Machine-learning estimates, not calculations

Within ML-estimated HSE06, the Al_Mg substitutional defect adjacent to Re on the Mg sublattice in rock-salt MgO is found to have a binding energy of the neutral pair of 1.22 eV.
Diffusing P interstitials in charge state +3 in TiO2 (P42/mnm) (rutile) was studied in ML-estimated HSE06, where its kinetic barrier to long-range diffusion equals 1.28 eV.
Within ML-r2SCAN, interstitial In, q = +1 in bulk 2H-WS2 is found to have a migration energy of 1.43 eV.
Within ML-r2SCAN, interstitial cobalt diffusion in AlAs (F-43m) (zinc-blende, charge 0) is found to have a migration barrier of 0.42 eV.
Within ML-estimated r2SCAN, N on interstitial sites with charge 0 in Si (Fd-3m) (diamond-cubic) is found to have a long-range migration barrier of 1.06 eV.
K on Si's site next to Sb on Si's site in SiGe, ordered as zinc blende (the real alloy is random) was studied in ML-HSE06, where its binding energy with the Fermi level at the valence band's top equals -0.09 eV.
A nearest-neighbor pair of Ti in place of one Y atom and substitutional Ta on the Y sublattice in cubic Y2O3 was studied in ML-HSE06, where its binding energy (Fermi level at the conduction band's bottom) equals 0.14 eV.
N at an interstitial site with substitutional H on the Si site as its nearest neighbour in 4H-SiC (P63mc) was studied in surrogate HSE06 (remark: shallow levels aren't counted), where its charge transition level (-1/-2) below the conduction band minimum equals 0.64 eV.